Properties predicted by machine learning for materials that may not exist (not calculations)

When RbYI4 (C2/c) is calculated with ML-r2SCAN and r2SCAN+rVV10, the highest polar longitudinal frequency is 193 cm-1.